Crystal; Space group; Method; Average imaginary part of the interband relative permittivity (800–2500 nm)
Hf₂N₄Y₃; C2/m; ML-r²SCAN; 21.7